Surrogate-model predictions for known or invented materials:

[ML-r2SCAN0] H17C12SN7O10 (P1) (remark: without LO-TO splitting): maximum zone-center phonon frequency (no LO-TO splitting) = 3770 1/cm
[ML-r2SCAN+rVV10] tungsten rhenium telluride WRe2Te4 (P-1): κL (avg., isotopically pure, 300 K, r2SCAN-BTE) = 7.1 W m⁻¹ K⁻¹